Rough figures, taken from calculations and perturbed at random

Crystal; Space group; Case; Functional; Remark; Result
o-HfO2; Pca21; F at a site normally held by O as a nearest neighbour of one Al atom in place of a host Hf atom; approximate HSE06; -; energy gain upon Al_Hf(-1) + F_O(+1) → Al_Hf–F_O(0) 1.06 eV
wurtzite AlN; P63mc; nearest-neighbor pair of a Zr_Al substitution and a Be_Al substitution; approximate HSE06; -; energy lowering upon pairing, Be_Al(0) + Zr_Al(+1) → Be_Al–Zr_Al(+1) 0.15 eV
Hf0.5Zr0.5O2 in hafnia's polar orthorhombic form, with Hf and Zr in alternate (001) planes; -; single F atom replacing O immediately neighbouring a single Al atom replacing Zr; approximate HSE06; -; energy gain upon Al_Zr(-1) + F_O(+1) → Al_Zr–F_O(0) 0.54 eV
α-GaN; -; V_Ga defect next to a single Cd atom replacing Ga; approximate HSE06; "Cd_Ga–v_Ga(+2) can rearrange into a lower defect; the host may rearrange around Cd_Ga–v_Ga(+2); Cd_Ga–v_Ga can rearrange into a lower defect"; binding energy when E_F lies at the valence band's top 2.06 eV
diamond; -; nearest-neighbor pair of a S atom occupying a C site and substitutional Ge on the C sublattice; approximate HSE06; -; binding energy associated with Ge_C(0) + S_C(+2) → Ge_C–S_C(+2) -0.29 eV
beta-Ga2O3; C2/m; N_O-Ti_Ga complex; approximate HSE06; -; binding energy with pair and constituents neutral 1.47 eV
zinc-blende ZnSe; F-43m; extra H atom between lattice sites paired with interstitial H at nearest-neighbour distance; approximate HSE06; -; binding energy associated with H_i(-1) + H_i(+1) → H_i–H_i(0) 2.53 eV
cubic In2O3; -; C on O's site next to Sn on In's site; approximate HSE06; -; charge-neutral pair binding energy 0.24 eV
InGaZnO4; P2/m; Mg_Zn-Zn_Ga complex, an ordered alloy; approximate HSE06; -; binding energy for E_F pinned at mid-gap -0.06 eV
diamond-cubic Ge; -; Ga_Ge-Sn_Ge complex; approximate HSE06; -; binding energy (positive if they attract) (Ga_Ge(-1) + Sn_Ge(0) → Ga_Ge–Sn_Ge(-1)) 0 eV
hafnon, HfSiO4; -; nearest-neighbor pair of fluorine on the oxygen site and a F_O substitution; approximate HSE06; -; energy gain upon F_O(+1) + F_O(+1) → F_O–F_O(+2) -0.36 eV
CuAu-I ordered InGaAs2; P-4m2; Si_Ga-V_In complex, an ordered alloy; approximate HSE06; "Si_Ga–v_In(-2) can rearrange into a lower defect; Si_Ga–v_In can rearrange into a lower defect; v_In can rearrange into a lower defect"; stabilization energy of the pair in Si_Ga(+1) + v_In(-2) + e⁻ → Si_Ga–v_In(-2) 0.97 eV
α-Al2O3; -; Zr on the Al sublattice adjacent to substitutional C on the O site; approximate HSE06; "C_O–Zr_Al(-3) has rearranged away from the named sites; the host may rearrange around C_O–Zr_Al(-3)"; binding energy (positive if they attract) (Fermi level at the conduction band's bottom) -0.14 eV
4H-SiC; -; V_Si defect paired with substitutional C on the Si site at nearest-neighbour distance; approximate HSE06; "C_Si–v_Si can rearrange into a lower defect; v_Si can rearrange into a lower defect"; energy lowering upon pairing, C_Si(0) + v_Si(-2) → C_Si–v_Si(-2) 0.23 eV
silicon; -; complex of a N_Si substitution and a Ni interstitial; approximate HSE06; -; binding energy (Fermi level at the valence band's top) 0.6 eV
beta-Si3N4; P63/m; H_i interstitial next to an O interstitial; approximate HSE06; "the host may rearrange around H_i–O_i(-1); the host may rearrange around O_i(-2)"; energy gain upon H_i(+1) + O_i(-2) → H_i–O_i(-1) 3.12 eV
rutile SnO2; P42/mnm; nearest-neighbor pair of a Zn_Sn substitution and substitutional N on the O sublattice; approximate HSE06; -; binding energy (positive if they attract) (between neutral defects) 2.06 eV
bulk 2H-WS2; -; nearest-neighbor pair of a vacancy on the S site and substitutional Cl on the S sublattice; approximate HSE06; -; binding energy (positive if they attract) (Cl_S(+1) + v_S(-1) → Cl_S–v_S(0)) 0.45 eV
monoclinic ZrO2; -; Ga on Zr's site next to Hf on Zr's site; approximate HSE06; -; reaction energy gain for Ga_Zr(0) + Hf_Zr(0) → Ga_Zr–Hf_Zr(0) 0.05 eV
zinc-blende GaSb; -; substitutional Ga on the Sb sublattice next to a Zn atom occupying a Ga site; approximate HSE06; Ga_Sb(-1) may not be converged; binding energy (positive if they attract) (Ga_Sb(-1) + Zn_Ga(-1) → Ga_Sb–Zn_Ga(-2)) -0.81 eV
cubic Y2O3; -; nearest-neighbor pair of Si on the Y site and Ca substituting for Y; approximate HSE06; -; energy lowering upon pairing, Ca_Y(-1) + Si_Y(+1) → Ca_Y–Si_Y(0) 0.41 eV
rutile GeO2; P42/mnm; N on O's site next to interstitial H; approximate HSE06; -; E_B (neutral) 3.33 eV
rhombohedral perovskite LaAlO3; -; Ca_La-Si_Al complex; approximate HSE06; -; binding energy (positive if they attract) (between neutral defects) 4.84 eV
bulk hexagonal BN; -; one Mg atom in place of a host B atom next to the C_N substitutional defect; approximate HSE06; C_N–Mg_B(-2) has rearranged away from the named sites; energy lowering upon pairing, C_N(-1) + Mg_B(-1) → C_N–Mg_B(-2) 0.34 eV
ZB GaAs; -; one H atom in an interstitial position and a single As vacancy side by side; approximate HSE06; "v_As–H_i can rearrange into a lower defect; v_As can rearrange into a lower defect"; binding energy (positive if they attract) (v_As(-1) + H_i(+1) → v_As–H_i(0)) 2.12 eV
zinc-blende ZnS; -; Al-on-Zn substitution as a nearest neighbour of the Cl_S substitutional defect; approximate HSE06; the host may rearrange around Al_Zn–Cl_S(0); binding energy associated with Al_Zn(+1) + Cl_S(+1) + 2 e⁻ → Al_Zn–Cl_S(0) 0.51 eV
zinc-blende SiGe; F-43m; nearest-neighbor pair of a missing Si atom and a C atom occupying a Si site, an ordered alloy; approximate HSE06; "C_Si–v_Si(-2) can rearrange into a lower defect; C_Si–v_Si can rearrange into a lower defect; C_Si(0) can rearrange into a lower defect"; binding energy of the pair in charge state -2 0.1 eV
bulk 2H-WSe2; -; Cl_Se-O_Se pair; approximate HSE06; -; binding energy at E_F = mid-gap -0.18 eV
hexagonal La2O3; -; Hf occupying one La site adjacent to a single Hf atom replacing La; approximate HSE06; -; binding energy associated with Hf_La(-1) + Hf_La(-1) → Hf_La–Hf_La(-2) 0.47 eV